Machine-learning estimates, not calculations

{"compound": "CoPt(101) (P4/mmm) on top of TaSi2(0001) (P6422)", "method": "surrogate r2SCAN+rVV10", "work of separation [J/m2]": 4.69}